Output of a DFT surrogate for materials that may not exist (not first-principles results):

Q: What does ML-r2SCAN meta-GGA give for RuTiTe in F-43m, cubic?
A: The shear modulus is 59 GPa.

Task: estimate the ML-r2SCAN meta-GGA result for Cu2BaSe2 in I4_1/amd, tetragonal.
Answer: shear modulus 10.5 GPa

Q: What does ML-r2SCAN meta-GGA give for AlGaMgS4 in I-4, tetragonal?
A: The shear modulus is 24.0 GPa.

Task: estimate the ML-r2SCAN meta-GGA result for Pd3IrCu3In2La6 in P31m, trigonal.
Answer: shear modulus 18.9 GPa

Task: estimate the ML-r2SCAN meta-GGA result for Pd4SnSb in P4/mmm.
Answer: shear modulus 30.4 GPa

Q: What does ML-r2SCAN meta-GGA give for Pd3K4S14 in C2/c, monoclinic?
A: The shear modulus is 7.8 GPa.

Task: estimate the ML-r2SCAN meta-GGA result for LaYbNd3Zn12 in Pbca.
Answer: shear modulus 30.2 GPa

Q: What does ML-r2SCAN meta-GGA give for AlZr2P in P6_3/mmc, hexagonal?
A: The shear modulus is 67 GPa.

Task: estimate the ML-r2SCAN meta-GGA result for Pd5RhSr8 in R-3m, rhombohedral.
Answer: shear modulus 16.1 GPa

Task: estimate the ML-r2SCAN meta-GGA result for TiNaNH in P4/mmm, tetragonal.
Answer: shear modulus 80 GPa

Q: What does ML-r2SCAN meta-GGA give for Ba2Sr2Pt in P4/nmm?
A: The shear modulus is 9.2 GPa.

Task: estimate the ML-r2SCAN+rVV10 result for CsTlTe2 in C2/c.
Answer: shear modulus 5.1 GPa

Q: What does ML-r2SCAN+rVV10 give for La2Ge2Ni in Cmcm, orthorhombic?
A: The shear modulus is 39.0 GPa.

Q: What does ML-r2SCAN+rVV10 give for AgBaSeF in P4/nmm, tetragonal?
A: The shear modulus is 26.4 GPa.

Task: estimate the ML-r2SCAN meta-GGA result for PuCa4H10 in R-3m, rhombohedral.
Answer: shear modulus 37.0 GPa

Task: estimate the ML-r2SCAN meta-GGA result for Al8In8BeZn7O32 in Fmm2, orthorhombic.
Answer: shear modulus 72 GPa